Estimated by a model fitted to DFT

crystal, theory, remark, work of separation [J/m²]
tungsten disilicide (101)–CuZn(110) interface, surrogate r2SCAN+rVV10, "this method has passed no lab check, and failed one on pairs that react", 2.9
monoclinic titanium trisulfide (001)/cubic barium fluoride (110) junction, surrogate r2SCAN+rVV10, -, 0.28
Cu3Au-type NbIr3(110)/tetragonal yttrium tetraboride (100) junction, surrogate r2SCAN+rVV10, -, 4.34
hexagonal Ru7B3(10-10)/orthorhombic chromium monoboride (010) junction, surrogate r2SCAN+rVV10, -, 5.41
hexagonal hafnium(0001)/monoclinic scandium disilicate (110) junction, surrogate r2SCAN+rVV10, this method failed a lab check: work of separation, 1.74
P63/mmc TiSe(10-10) on Immm RbO(013), surrogate r2SCAN+rVV10, this method failed a lab check: work of separation, 0.24
orthorhombic palladium monogermanide (111)/monoclinic Nb2Se3(10-1) junction, surrogate r2SCAN+rVV10, -, 1.06
tetragonal copper dialuminide (110)/rhombohedral gallium oxide (01-12) junction, surrogate r2SCAN+rVV10, this method failed a lab check: work of separation, 2.08
rhombohedral neodymium aluminate (11-20)/rhombohedral BiAlO3(11-20) junction, surrogate r2SCAN+rVV10, -, 3.22
cubic carbon(110)/cubic strontium oxide (100) junction, surrogate r2SCAN+rVV10, -, 0.66
tetragonal Ta2Ni(110)/hexagonal barium nickelate (10-10) junction, surrogate r2SCAN+rVV10, this method failed a lab check: work of separation, 3.88
P63/mcm Y5Ge3(10-10) on F-43m ScNiBi(110), surrogate r2SCAN+rVV10, this method failed a lab check: work of separation, 2.12
P63/mmc SrIn2P2(10-10) on F-43m ZnTe(110), surrogate r2SCAN+rVV10, -, 0.61
C-terminated ditungsten carbide (110)–hafnium(0001) interface, surrogate r2SCAN+rVV10, "this method has passed no lab check, and failed one on pairs that react", 4.79
Fm-3m PbSe(110) on Fm-3m CsF(100), surrogate r2SCAN+rVV10, -, 0.27
trigonal zirconium ditelluride (0001)/tetragonal Nb4O5(201) junction, surrogate r2SCAN+rVV10, -, 0.76
rhombohedral strontium cyanamide (01-12)/hexagonal calcium monophosphide (10-10) junction, surrogate r2SCAN+rVV10, -, 0.94
MgCu2-type HfMo2(111)/tetragonal diplatinum silicide (101) junction, surrogate r2SCAN+rVV10, -, 4.16
Mo-terminated dimolybdenum boride (001)–nickel(111) interface, surrogate r2SCAN+rVV10, "this method has passed no lab check, and failed one on pairs that react", 4.94
A15 Nb3Au(100)/orthorhombic Sr3GeO(010) junction, surrogate r2SCAN+rVV10, this method failed a lab check: work of separation, 2.02
hexagonal titanium monoselenide (10-10)/half-Heusler yttrium platinum antimonide (100) junction, surrogate r2SCAN+rVV10, this method failed a lab check: work of separation, 1.64
TiSi-terminated pentatitanium trisilicide (10−11)–titanium aluminide (101) interface, surrogate r2SCAN+rVV10, "this method has passed no lab check, and failed one on pairs that react", 3.19
Fm-3m SrS(100) on Fm-3m NiO(100), surrogate r2SCAN+rVV10, -, 0.74
orthorhombic rhodium(III) oxide (010)/rhombohedral lanthanum aluminate (11-20) junction, surrogate r2SCAN+rVV10, -, 3.29
cubic LaMg2(111)/tetragonal tungsten disilicide (110) junction, surrogate r2SCAN+rVV10, -, 2.79
tetragonal dimolybdenum nitride (001)/hexagonal KSnAs(10-10) junction, surrogate r2SCAN+rVV10, this method failed a lab check: work of separation, 1.51
hexagonal NdGa2(10-11)/orthorhombic chrome carbide (001) junction, surrogate r2SCAN+rVV10, -, 3.43
orthorhombic platinum silicide (101)/orthorhombic scandium monosilicide (111) junction, surrogate r2SCAN+rVV10, -, 2.81
P6422 TaSi2(0001) on Pmmn CuTe(001), surrogate r2SCAN+rVV10, -, 1.2
P63/mmc Ti2GaC(0001) on Im-3m Fe(110), surrogate r2SCAN+rVV10, -, 4.9
Hf(0001) on SnO2(101) (rutile structure), surrogate r2SCAN+rVV10, this method failed a lab check: a work of adhesion's change between two substrates, 6.22
cementite-type Cr3C(010)/B2 HoHg(110) junction, surrogate r2SCAN+rVV10, -, 3.49